ML estimates (not calculations)

Calculations on Hg8Sn7ReTe8C8 in P1 with ML-r2SCAN yield a rigidity modulus of 19 GPa.

With ML-r²SCAN+rVV10 with HSE06 band edges, we obtain for Pm-3m KMgF3(110) on I4/mmm Ca4P2O(101) a barrier height for holes going from KMgF₃ to Ca₄P₂O of -6.6 eV.

With ML-r2SCAN, we obtain for Dy2O3 in Ia-3 a static relative permittivity of 13.

Calculations on SrLaMn2O6 in Imm2 with ML-r²SCAN+U yield an estimated VBM–CBM gap of 0.0 eV.

With ML-r²SCAN with HSE06 band edges, we obtain for Nb6C5 on Si(001), with segregated Sr (remark: this method failed a lab check) an n-type SBH of 0.2 eV.

Calculations on hafnium manganese silicide (Hf₂Mn₃Si₄) in P2₁/c with ML-r2SCAN yield a K_0 of 146 GPa.

Calculations on amorphous La64Zr36 oxynitride with 11% N with ML-r²SCAN+rVV10 (remark: a learned potential made the glass) yield an energy of formation from the elements of -3.5 eV atom⁻¹.

With ML-r2SCAN, we obtain for Ge₄Sn₂PNbO₁₃ in P2₁ a rigidity modulus of 37 GPa.

Calculations on SnAu₂ intermetallic in Cm with ML-r2SCAN yield an electrical resistivity at 300 K of 18 uOhm cm.

With ML-r²SCAN on a learned potential's paths, we obtain for V_{Li} migration in lithium tantalum niobium oxide (Li₈TaNb₇O₂₄) in R3 (ion charge: 1, path: the easiest) a migration energy barrier of 1.3 eV.

With ML-r²SCAN with hybrid band edges, we obtain for a film of amorphous Y₂O₃ on 3C-SiC (remark: a learned potential made the glass; this method failed a lab check) an electron barrier height of 2.6 eV.

Calculations on a bilayer of Ni₂AsTe₂ with ML-r²SCAN+rVV10 (remark: this method failed a lab check) yield an ideal work of separation of 0.38 J/m².

With ML-r2SCAN, we obtain for Ti₂Mg₃Ga₃ intermetallic in Pmmm a rigidity modulus of 63 GPa.

With ML-r2SCAN, we obtain for the Nb–Mg exchange defect in Nb₃Mg intermetallic in Pm3̄n (charge: 0) a formation energy of a pair of neighbouring anti-site defects of 0.4 eV.

With ML-r2SCAN, we obtain for the Cr–Ba exchange defect in chromium barium nitride (Cr₇BaN₈) in Fm3̄m (charge: 0) a formation energy of a pair of neighbouring anti-site defects of 5.2 eV.

With ML-r2SCAN, we obtain for Mg₆InSn intermetallic in P4/mmm a rigidity modulus of 26 GPa.

Calculations on the (101) facet of strontium cadmium oxide (Sr₃CdO₄) in Imm2 with ML-r2SCAN yield a surface formation energy of 0.7 J/m².

With ML-r²SCAN+rVV10 with HSE06 band edges, we obtain for Pm(0001) on a NaLuS₂(101̄4) substrate (remark: this method failed a lab check; 4f levels left out) an n-type SBH of 0.3 eV.

Calculations on potassium cobalt chromium oxide (K₃Co₂CrO₆) in P3̄m1 with ML-r²SCAN+U yield a heat of formation of -1.7 eV atom⁻¹.

Calculations on a nitrogen atom occupying a selenium lattice site in zirconium triselenide in P2₁/m with ML-r²SCAN+rVV10 with HSE06 band edges (remark: further charges may be stable) yield a (0/−1) CTL above the VBM of 0.5 eV.

With ML-r²SCAN+rVV10 with HSE06 band edges, we obtain for the interface between Fe(110) and ZnWO₄(010) an n-type SBH of 0.4 eV.

Calculations on the Al₃Hf/amorphous ZrO₂ interface, with 2 interfacial O atoms per nm² with ML-r2SCAN (remark: a learned potential made the glass; this method failed a lab check) yield an EWF of 3.7 eV.

Calculations on MnSbF₅ in Cmcm with ML-r²SCAN+U and HSE06 yield an optical dielectric constant of 2.6.

Calculations on ThH₂Se in Pmmn with ML-r²SCAN+rVV10 yield a r2SCAN-BTE orientationally averaged lattice thermal conductivity at 300 K in the isotopically pure limit of 13 W m-1 K-1.